At the ML-r2SCAN+rVV10 level, C15H9IN2O in P-1 shows an effective hole mass of 6 mₑ.
At the ML-DFT-r2SCAN level, cubic TlGa26As27 in F-43m shows an effective hole mass of 0.4 mₑ.
According to ML-r2SCAN+rVV10, cubic BaGe2Te5 in Fd-3m has an effective hole mass of 0.6 mₑ.
At the ML-r2SCAN+rVV10 level, NaBiSeS in C2/m shows an effective hole mass of 0.8 mₑ.
According to ML-r2SCAN+rVV10, (PH4)2BaF4 in Pnma has an effective hole mass of 4 mₑ.
At the ML-DFT-r2SCAN level, triclinic LiBiMg7Sn3O16 in P-1 shows an effective hole mass of 6 mₑ.
According to ML-r2SCAN+rVV10, orthorhombic Be2MnTe3 in Imm2 has an effective hole mass of 0.6 mₑ.
At the ML-DFT-r2SCAN level, Ho3CuSnS7 in P63 shows an effective hole mass of 1.3 mₑ.